crystal	space group	system	theory	remark	result
VIr/Si(001), with Mg segregated at the interface	-	-	ML-r2SCAN with HSE06 band edges	this method failed a lab check	n-type SBH 0.5 eV
BaGe₂Y	Pnma	-	ML-r²SCAN	-	room-temperature resistivity 94 μΩ-cm
amorphous Ge12As5Se38Te45	-	-	ML-r2SCAN+D3	a learned potential made the glass	ΔE_f 0.0 eV atom⁻¹
F₂₈HfSr₆Y₄	P2₁/c	-	ML-r²SCAN	-	electron band mass 6 m0
Cr(110) on top of Si-terminated Mo₃Si(110)	-	-	ML-r2SCAN+rVV10	this method failed a lab check	work of separation 4.0 J m-2
Mg₄NiS₅(001) surface	C2/c	-	ML-r²SCAN	-	VBM depth below vacuum 5.5 eV
CsPbSe₄V	Pnma	-	ML-HSE06	-	estimated bandgap energy 2.0 eV
amorphous As–Se (22 at.% As and 78 at.% Se)	-	-	ML-r2SCAN with HSE06's shift	a learned potential made the glass; this method failed a lab check	estimated Tauc-plot optical bandgap 1.5 eV
Ag₂Ba₃CaIn₂(011̄5) surface	R3̄m	-	ML-r²SCAN	-	vacuum work function 2.6 eV
Co₃IrLaNiZr₃(202̄1) surface	P3m1	-	ML-RPBE	-	H adsorption energy (RPBE) -0.8 eV
CuSbSc	P3̄	-	ML-r²SCAN	-	average linear thermal expansivity at T = 300 K 14 ×10⁻⁶ K⁻¹
Al₂As₂MgSe(010) surface	Imm2	from the bulk band edges	ML-r2SCAN+rVV10	-	VBM depth below vacuum 5.7 eV
Co(0001) on top of Bi₂O₃(1̄01)	-	-	ML-r2SCAN+rVV10 with HSE06 band edges	-	n-type SBH 1.4 eV
AgHf₃Ru₂	P4/mmm	-	ML-r²SCAN	-	bulk modulus K 168 GPa
amorphous WLaOx (W:La = 53:47)	-	-	ML-r²SCAN	a learned potential made the glass	ε_s 15
CrGeTe₄	P2₁/c	-	ML-HSE06	-	estimated bandgap energy 0.0 eV
CuGa₅S₄Te₄	P4̄2m	-	ML-r²SCAN	-	electronic dielectric permittivity ε_el (r2SCAN meta-GGA) 8
Nb₃OSc	P4/mmm	-	ML-r2SCAN, quasi-harmonic to first order	-	mean linear thermal expansion coefficient at 300 K from r2SCAN 7 ×10⁻⁶ K⁻¹
BrF₁₆I₂LiRb₄Sn₈Te	P1	-	ML-HSEsol	-	estimated bandgap energy 3.3 eV
NaSbZn	Pnma	Na_Zn defect	ML-r2SCAN+rVV10 with HSE06 band edges	further charges may be stable	acceptor level (0/-) above E_v 0.0 eV
PdS2	P-3m1	(0001) surface	ML-RPBE	-	H adsorption energy (RPBE) 0.4 eV
Ca₂Co₃Fe₅H₆O₂₄	P2	-	ML-r2SCAN+U	-	estimated bandgap energy 0.8 eV
CdSe₅Zn₄	I4̄m2	Hᵢ defect, at the chemical potential limit most favorable to the defect	ML-r2SCAN with HSE06 band edges	further charges may be stable	E_form (E_F at midgap) 1.8 eV
amorphous Hf-Si-K-Zr-O-N (cation ratio Hf:Si:K:Zr = 79:9:7:5, N/(N+O) = 0.15)	-	-	ML-r2SCAN+rVV10	a learned potential made the glass	energy of formation -3.3 eV atom⁻¹